| compound | functional | remark | unrelaxed interfacial separation energy per unit area [J m⁻²] |
|---|---|---|---|
| MgTa/amorphous ZrO2 interface | ML-DFT-r2SCAN | a learned potential made the glass | 2.1 |
| SnHf/amorphous Al2O3 interface | ML-DFT-r2SCAN | a learned potential made the glass | 1.0 |
| crystalline MoHf/amorphous ZrO2 interface | ML-DFT-r2SCAN | a learned potential made the glass | 4.1 |
| VSr/amorphous HfO2 interface | ML-DFT-r2SCAN | a learned potential made the glass | 2.6 |